1. BaV3PbF10 (P1): ML-HSE06 estimated band gap E_g 1.72 eV
2. potassium lithium strontium chloride (KLiSrCl₄) (P2₁/m, No. 11): ML-HSE06 estimated band gap E_g 6.54 eV
3. MgZnS2 (I-42d): ML-G0W0 with spin-orbit coupling estimated band gap E_g 4.60 eV
4. titanium manganese beryllium oxide (TiMn₂Be₃O₉) (P3m1, No. 156): ML-HSE06 estimated band gap E_g 3.03 eV